Predictions of a model fitted to DFT for possibly hypothetical materials (not calculations):

crystal, symmetry, theory, remark, result
Tl2GeSrI4, C2/m, ML-r²SCAN+rVV10, -, mass per unit volume 5.7 g cm⁻³
O9 Pu1 Tl3 U2, P-3m1, ML-r2SCAN, -, spacing between the uppermost valence band and the next one of like spin 0.09 eV
Ni3 Rh1 Tb4, Pmm2, ML-r2SCAN, -, spectral reflectance R(λ) at 550 nm 58 %
Ge2 Pt3, R-3c, ML-r2SCAN, -, ρ_0 × λ 17 ×10⁻¹⁶ Ω m²
Al2 P2 S6, P2_1/c, ML-r²SCAN shifted to the HSE06 gap, -, coefficient of direct absorption for 589 nm light 0 per μm
Ca2 Cd1 Pd2, Cmmm, ML-r2SCAN, -, volume per atom 23 Å³/atom
Ca3 Cd4 S8 Zn1, P-3m1, ML-r²SCAN+rVV10, -, 33 component of the elastic stiffness tensor in Voigt notation 116 GPa
Sb(0001) on V-terminated V2AlC(0001), -, ML-r²SCAN+rVV10, this method failed a lab check, equilibrium wetting angle θ_eq 1 deg